Neural-network predictions

[ML-DFT-r2SCAN] Sc₂AgSi₂ (scandium silver silicide) (P4/mbm): interband imaginary permittivity ε″ at 0.75 eV = 27.9
[ML-DFT-r2SCAN] Hg₃Nb₁₃N₁₂ (mercury niobium nitride) (P-6m2): interband imaginary permittivity ε″ at 0.75 eV = 40.6
[ML-DFT-r2SCAN] Al6NiSb2 (P-62m): interband imaginary permittivity ε″ at 0.75 eV = 34.4
[ML-r2SCAN+rVV10] La₄LuTeSe₂ (Imma): interband imaginary permittivity ε″ at 0.75 eV = 38.9
[ML-DFT-r2SCAN] CaAu₆Ge₆ (calcium gold germanide) (Immm): interband imaginary permittivity ε″ at 0.75 eV = 67
[ML-DFT-r2SCAN] MnNiSiAs (P4/nmm): interband imaginary permittivity ε″ at 0.75 eV = 38.2
[ML-DFT-r2SCAN] Gd₃In₆Ga₂Cu₈Ge₄ (P-6): interband imaginary permittivity ε″ at 0.75 eV = 44.2
[ML-DFT-r2SCAN] intermetallic Y₂RuGa₈ (P4/mmm): interband imaginary permittivity ε″ at 0.75 eV = 46.0